| crystal | symmetry | method | remark | result |
|---|---|---|---|---|
| As3 O6 Sc1 | No. 14 | ML-DFT (r2SCAN) | - | bulk modulus 40.6 GPa |
| amorphous SiO2/HfO2 gate stack with 75% Ga–25% Zr oxide dipole layer | - | ML-DFT (r2SCAN) | a learned potential made the glass; this method failed a lab check; the HfO2 is largely crystalline | threshold shift 0.078 V |